ML-DFT-r2SCAN gives a (100)-oriented zinc-blende copper(II) oxide surface an ionization potential (IP) of 5.35 eV.
ML-DFT-HSE06 gives a carbon-for-selenium substitution in BaAgSeF (P4/nmm, #129) (remark: further charges may be stable) a charge-state transition level (+/0) referenced to the VBM of 0.89 eV.